| Compound | Space group | Functional | DOS at EF with SOC [per eV per atom] |
|---|---|---|---|
| Sn4BaPt3La2 | P-4m2, tetragonal | ML-DFT (r2SCAN) | 0.49 |